Neural-network predictions for possibly hypothetical materials (not first-principles results)

ML-DFT-r2SCAN run on Ni2PtRhO8 (P2/m) finished: lowest energy among non-FM spin configurations, referenced to FM = 3 meV per magnetic atom